Estimates, from a fitted model

Table. ML-estimated melting temperature T_m [kelvin].
SiHNO [#160], 1100
ZnH8O5, 510
CeS2O8, 830
CrCu(AsO3)2, 1200
NaSeCP, 620
Cr2Rh3SSe, 1400
Ba3CoN, 860
PdN, 1300
HfCd2O4, 1900
Ta4.77Te3.9Sn0.1, 1800
K3LaI6, 830
K2PdI4, 710
Cl2O5 [#14], 250
Mn3As, 1300
TmNb2SnBO9, 1500
ZrPt2, 2200
RbBi3, 680
Mg2C, 1800
Bi2Os3SSe, 1400
Sn4OI6, 620
In4P3, 950
Ta5Ge3, 2400
CrPb0.235Si0.705, 1500
P0.99Te0.01, 880
EuLaO3, 2500
LuNiAs2, 1500
Ti0.34Mn2.66, 1500
MgAsCl5, 450
OsI4, 620
I2O7, 460
RbZnTe2 [#119], 1000
Cs3Tb10Cl21O4, 1200